Estimates, from a fitted model

For each compound: ML-estimated lattice parameter a [ångströms]; ML-estimated Debye temperature [kelvin]
CuAgSeF (P4/nmm, no. 129), 3.89 183
Hg$_3$Ga$_2$S$_6$ (P3m1, no. 156), 5.20 189
LaCu5 (P6/mmm), 5.11 269
ZnPbO$_3$ (R3c, no. 161), 5.34 348
Mg$_2$MnFeO$_5$ (Pm$\bar{3}$m, no. 221), 4.86 580
Mn$_3$IN (Pm$\bar{3}$m, no. 221), 4.18 299
Mn$_5$Si$_{0.32}$P$_{0.68}$Al$_2$ (I4/mcm, no. 140), 7.1 473
VCo$_2$Ge (Fm$\bar{3}$m, no. 225), 5.69 379
NMn$_2$Co$_2$C (I4/mmm, no. 139), 3.85 472
Ba7Nb9Pd (P-6), 10.6 159
SiS$_2$O$_4$ (Fd$\bar{3}$m, no. 227), 10.4 390
Na$_2$La$_{4.3}$Ce$_{0.7}$Sn$_4$ (R$\bar{3}$m, no. 166), 7.0 200
ScAsH$_5$NO$_5$ (P4$_3$2$_1$2, no. 96), 7.3 399
Sn$_2$Ni (I4/mcm, no. 140), 6.4 250
CePd1.4Eu0.6Si2 (I4/mmm, no. 139), 4.50 260
Ca$_2$LiGaSi$_2$ (P4/nmm, no. 129), 4.80 420
EuZn$_{0.23}$Ni$_{1.77}$As$_2$ (I4/mmm, no. 139), 4.08 238
Mn$_3$Cu$_{0.1}$Co$_{0.9}$N$_{0.88}$ (Pm$\bar{3}$m, no. 221), 3.85 453
H4WP2Mn3 (P3221), 6.21 391
Mn2.66B2Pd2Rh3 (P4/mbm), 8.7 327
Rb$_2$SrPt$_2$C$_8$N$_8$ (P4/mmm, no. 123), 7.5 188
LiLaSn (F-43m), 6.4 262
Ni3Sn2O2 (R-3m), 5.32 290
Tm0.384Tb0.576Te (Fm-3m), 6.7 182